Estimated by a model fitted to DFT

cubic LuMg(100)/cubic ZrRu(100) interface by surrogate r²SCAN+rVV10 → interface separation energy 4.6 J m-2
Pm-3m BaSnO3(100) on R-3m Ba2NF(10-14) by surrogate r²SCAN+rVV10 → interface separation energy 2.8 J m-2
cubic Laves phase ScNi2(100)/cubic RuAl(100) interface by surrogate r²SCAN+rVV10 → interface separation energy 4.9 J m-2
cubic Laves phase NdMg2(100)/NaCl-type GdSb(100) interface by surrogate r²SCAN+rVV10 → interface separation energy 1.9 J m-2
Sr(111) on BiOCl(001) (matlockite structure) by surrogate r²SCAN+rVV10 (remark: this method failed a lab check: a work of adhesion's change between two substrates) → work of interfacial separation per unit area 0.8 J m-2
Immm V3B4(110) on P4/mmm NbRu(101) by surrogate r²SCAN+rVV10 → interface separation energy 4.7 J m-2
FeB-type ZrGe(110)/CaF2-type NiSi2(111) interface by surrogate r²SCAN+rVV10 → interface separation energy 2.1 J m-2
P21/c Pt5Se4(001) on P63/mcm Zr5Si3(10-10) by surrogate r²SCAN+rVV10 → interface separation energy 3.3 J m-2
orthorhombic IrGe(101)/TaN(10-11) (P-6m2) interface by surrogate r²SCAN+rVV10 → interface separation energy 4.2 J m-2
hexagonal Sc2O2S(0001)/cubic PbSe(110) interface by surrogate r²SCAN+rVV10 → interface separation energy 0.4 J m-2
monoclinic TiO(20-1)/body-centered cubic Na(110) interface by surrogate r²SCAN+rVV10 → interface separation energy 0.8 J m-2
α-Al(111)/hexagonal GaS(0001) interface by surrogate r²SCAN+rVV10 (remark: this method failed a lab check: work of separation) → interface separation energy 0.3 J m-2
cubic Rb2TeCl6(100)/rhombohedral BaSiF6(10-10) interface by surrogate r²SCAN+rVV10 → interface separation energy 0.4 J m-2
Ir(001)/Mo2B(101) (CuAl2 type) stack by surrogate r²SCAN+rVV10 (remark: this method has passed no lab check, and failed one on pairs that react) → work of interfacial separation per unit area 6 J m-2
cubic NiMnSb(110)/tetragonal SnF4(001) interface by surrogate r²SCAN+rVV10 (remark: this method failed a lab check: work of separation) → interface separation energy 1 J m-2
bcc Cr(111)/cubic YH2(110) interface by surrogate r²SCAN+rVV10 → interface separation energy 2.2 J m-2
Pnma MoGe2(001) on Fm-3m Cu(111) by surrogate r²SCAN+rVV10 → interface separation energy 3 J m-2
rhombohedral Pt2Te3(0001)/tetragonal TiSb2(101) interface by surrogate r²SCAN+rVV10 → interface separation energy 0.7 J m-2
tetragonal MnAl(001)/tetragonal SnO2(100) interface by surrogate r²SCAN+rVV10 (remark: this method failed a lab check: work of separation) → interface separation energy 3 J m-2
tetragonal Nb3B2(111)/trigonal ZrTe2(0001) interface by surrogate r²SCAN+rVV10 → interface separation energy 1.6 J m-2
orthorhombic Mo2C(010)/cubic Ge(111) interface by surrogate r²SCAN+rVV10 (remark: this method failed a lab check: work of separation) → interface separation energy 2.8 J m-2
monoclinic NbAs2(10-1)/zircon-type HfSiO4(101) interface by surrogate r²SCAN+rVV10 (remark: this method failed a lab check: work of separation) → interface separation energy 0.6 J m-2
monoclinic HfTe3(001)/α-Al(100) interface by surrogate r²SCAN+rVV10 → interface separation energy 0.6 J m-2
P4/mmm MnAl(001) on P63/mmc PtSb(10-10) by surrogate r²SCAN+rVV10 → interface separation energy 2.3 J m-2
full-Heusler Co2FeAl(110)/tetragonal RuIn3(101) interface by surrogate r²SCAN+rVV10 (remark: this method failed a lab check: work of separation) → interface separation energy 2.6 J m-2
F-43m CdTe(100) on Pm-3m Ca3PN(100) by surrogate r²SCAN+rVV10 → interface separation energy 1.1 J m-2
Ni(001)/B-terminated TiB2(0001) (aluminium diboride type) stack by surrogate r²SCAN+rVV10 (remark: this method has passed no lab check, and failed one on pairs that react) → work of interfacial separation per unit area 5.7 J m-2
Pm-3m PrMg(110) on P4/mmm TiAl(101) by surrogate r²SCAN+rVV10 → interface separation energy 2.2 J m-2
orthorhombic K2Se3(110)/rhombohedral CuAlO2(01-12) interface by surrogate r²SCAN+rVV10 → interface separation energy 0.5 J m-2
cubic KCl(100)/cubic AlSb(110) interface by surrogate r²SCAN+rVV10 → interface separation energy 0.2 J m-2
Pm-3m FeRh(110) on P4/mmm Sr2Nb5O9(001) by surrogate r²SCAN+rVV10 → interface separation energy 2.1 J m-2
Pb(111)/AlF3(11−20) (rhombohedral trifluoride type) stack by surrogate r²SCAN+rVV10 (remark: this method failed a lab check: a work of adhesion's change between two substrates) → work of interfacial separation per unit area 0.2 J m-2